Machine-learning estimates (not simulated directly).

MnZn3Ta2 in P63/mmc
functional: ML-r²SCAN
shear modulus: 101 GPa

Pd8Bi6Sc2Ba3 in R-3m
functional: ML-r²SCAN+rVV10
shear modulus: 22 GPa